Surrogate-model predictions

We ran estimated HSE06 on the Nb_Al-Si_Al complex in α-Al2O3 and found that its binding energy of the pair in charge state +1 is 0.18 eV.

We ran ML-HSE06 on Te on Ge's site next to interstitial Li in diamond-cubic Ge (Fd-3m) and found that its fixed-charge binding energy (q = +1) is 0.06 eV.

We ran surrogate HSE06 on a hafnium atom occupying an yttrium site next to a beryllium atom at an interstitial site in C-type Y2O3 and found that its binding energy (positive if they attract) (Hf_Y(+1) + Be_i(0) → Hf_Y–Be_i(+1)) is 0.26 eV.

We ran ML-HSE06 on the Ga_Sb-Mn_i complex in zinc-blende GaSb and found that its complex binding energy for total charge -1 is 1.04 eV.

We ran ML-HSE06 on interstitial N with substitutional Cu on the Si site as its nearest neighbour in orthorhombic Si2N2O and found that its charge-conserving binding energy for Cu_Si(0) + N_i(+2) → Cu_Si–N_i(+2) is 2.71 eV.

We ran surrogate HSE06 on N at a site normally held by O with the Nb_La substitutional defect as its nearest neighbour in hexagonal La2O3 (P-3m1) and found that its stabilization energy of the pair in N_O(-1) + Nb_La(-1) → N_O–Nb_La(-2) is 0.4 eV.

When the P_Zn-Ta_Ga complex in InGaZnO4 (P2/m) (an ordered alloy) is calculated with surrogate HSE06, the equilibrium binding energy at the valence band's top is -1.36 eV.

When the As_N substitutional defect paired with one F atom in an interstitial position at nearest-neighbour distance in wurtzite GaN (P63mc) is calculated with estimated HSE06, the pair binding energy (As_N(+1) + F_i(+1) + h⁺ → As_N–F_i(+3)) is 1.68 eV.